Values estimated by a neural network for known or invented materials (not simulated directly).

We ran ML-r²SCAN+rVV10 with HSE06 band edges on the point defect Al(Mg) in orthorhombic Hg₂MgS₃ (No. 44) (at the defect's most favorable μ limit) (remark: further charges may be stable) and found that its ΔHf (EF = E_VBM + Eg/2) is -0.55 eV.
When rutile-structured GeO₂(100) covered by Nb(110) is calculated with ML-r²SCAN+rVV10 with HSE06 band edges, the Schottky barrier Φn is 0.13 eV.
We ran ML-r²SCAN+rVV10 on amorphous Sb29Si10Se61 (remark: a learned potential made the glass) and found that its dens. is 4.64 g/cm^3.
When amorphous Hf₂₂.₄Zr₅.₂Sc₄.₈Y₂.₁O₆₅.₅ is calculated with ML-r²SCAN+rVV10 (remark: a learned potential made the glass), the formation energy per atom is -3.75 eV atom⁻¹.
When Au₃In/CdTe(110) is calculated with ML-r2SCAN, the interfacial energy is 0.40 J/m2.
We ran ML-r²SCAN+rVV10 on Pm-3n Nb3Pt(100) on Cmmm Nb5B6(010) (remark: this method failed a lab check) and found that its work of separation is 5.29 J/m2.
When interstitial Si in Sr6Y2Ga4O15 (C2) (in the growth that favours it most) is calculated with ML-r²SCAN with HSE06 band edges (remark: further charges may be stable), the ΔHf (EF = E_VBM + Eg/2) is 2.08 eV.
When In0.75Ga0.25As0.75P0.25/In0.875Ga0.125P on GaAs(001) is calculated with ML-HSE06 with spin–orbit coupling (remark: this method failed a lab check), the valence band offset Ev(In₀.₇₅Ga₀.₂₅As₀.₇₅P₀.₂₅) − Ev(In₀.₈₇₅Ga₀.₁₂₅P) is 0.47 eV.